These calculated values have been blurred a little, so none is exact

At the approximate HSE06 level, the -2 state of P-site S with an adjacent P vacancy in zinc-blende GaP shows a migration barrier (in all three dimensions) of 2.59 eV. According to approximate r2SCAN, interstitial sodium diffusion in SnO [P4/nmm] (tetragonal, charge +1) has a migration energy (within the (0 0 1) plane) of 0.63 eV. At the approximate r2SCAN level, Pd_Pt + V_Pt complex in fcc Pt shows a diffusion barrier (in all three dimensions) of 1.35 eV. At the approximate r2SCAN level, the -1 state of Ga substituting Zn and migrating via a Zn vacancy in ZnSe (zinc-blende) shows an energy barrier for diffusion (excluding formation) (in all three dimensions) of 1.49 eV.